Predictions of a model fitted to DFT (not first-principles results)

1. Mg-terminated KMgF3(001)–CuPd(110) interface: ML-r2SCAN+rVV10 with HSE06 band edges Schottky barrier height for electrons 4.93 eV
2. In6Te2S [C2/m]: ML-PBEsol + SOC room-temperature resistivity 62 uOhm cm
3. Pt3Sn2Bi4 [P321], (0001)-oriented surface: ML-r2SCAN surface formation energy 0.50 J m⁻²
4. AlxGa1−xN (x = 0.625)/InxGa1−xN (x = 0.125) heterostructure, strained to Al0.6875Ga0.3125N (10−10): ML-HSE06 + SOC (remark: this method failed a lab check) conduction band offset of In0.125Ga0.875N with respect to Al0.625Ga0.375N -1.03 eV